Estimates for ideal, clean interfaces

[estimated r2SCAN+rVV10] Sr4As2O(001)/AgI(110) stack: work of separation = 0.86 J/m²
[estimated r2SCAN+rVV10] Hf5Te4(100)/TiN(100) stack: work of separation = 0.56 J/m²
[estimated r2SCAN+rVV10] RuAl(110)/Ru-terminated caesium chloride-structured RuSi(111) (remark: this method has passed no lab check, and failed one on pairs that react): work of separation = 3.77 J/m²
[estimated r2SCAN+rVV10] Zr(0001)/InPO4(112) stack (remark: this method failed a lab check: work of separation): work of separation = 3.15 J/m²
[estimated r2SCAN+rVV10] Pm-3m ScPt3(111) on Pm-3m SrHg(110): work of separation = 2.4 J/m²
[estimated r2SCAN+rVV10] TaC(100)/Zr(0001) stack: work of separation = 3.51 J/m²
[estimated r2SCAN+rVV10] LaGa2(10-12)/NbFeSb(110) stack (remark: this method failed a lab check: work of separation): work of separation = 2.45 J/m²
[estimated r2SCAN+rVV10] Fd-3m LaNi2(100) on R-3c MgCO3(10-14) (remark: this method failed a lab check: work of separation): work of separation = 0.76 J/m²
[estimated r2SCAN+rVV10] RbDyS2(0001)/cubic CdS(111)A stack: work of separation = 0.34 J/m²
[estimated r2SCAN+rVV10] R-3c Fe2O3(0001) on Fm-3m SrO(100): work of separation = 1.69 J/m²
[estimated r2SCAN+rVV10] CrB4(101)/Ge(100) stack (remark: this method failed a lab check: work of separation): work of separation = 2.04 J/m²
[estimated r2SCAN+rVV10] Fm-3m Pd(100) on Cmce Bi2TeO6(110) (remark: this method failed a lab check: work of separation): work of separation = 1.81 J/m²
[estimated r2SCAN+rVV10] Fm-3m Pd(111) on F-43m CuI(110) (remark: this method failed a lab check: work of separation): work of separation = 1.36 J/m²
[estimated r2SCAN+rVV10] Fddd TiSi2(111) on I41md TaAs(103): work of separation = 1.69 J/m²
[estimated r2SCAN+rVV10] TiRe(110)/NiSb(10-10) stack: work of separation = 2.72 J/m²
[estimated r2SCAN+rVV10] Pd(111)/W5Si3(110) stack: work of separation = 4.89 J/m²
[estimated r2SCAN+rVV10] ScB2(10-11)/MoP(0001) stack: work of separation = 4.36 J/m²
[estimated r2SCAN+rVV10] Pnma Nb2C(100) on Pm-3m MgAu(110): work of separation = 2.45 J/m²
[estimated r2SCAN+rVV10] CaTe(100)/RbF(100) stack: work of separation = 0.37 J/m²
[estimated r2SCAN+rVV10] P63/mmc AuSn(0001) on I4/m Ti5Te4(100): work of separation = 1.18 J/m²
[estimated r2SCAN+rVV10] LaRh(010)/Nb5Te4(110) stack: work of separation = 1.19 J/m²
[estimated r2SCAN+rVV10] KInTe2(100)/BaAgSb(0001) stack: work of separation = 0.53 J/m²
[estimated r2SCAN+rVV10] P4/mmm TiAl(110) on Pm-3m Ti3AlN(100): work of separation = 4.2 J/m²
[estimated r2SCAN+rVV10] Y3Ge5(001)/Sr3P4(100) stack (remark: this method failed a lab check: work of separation): work of separation = 1.71 J/m²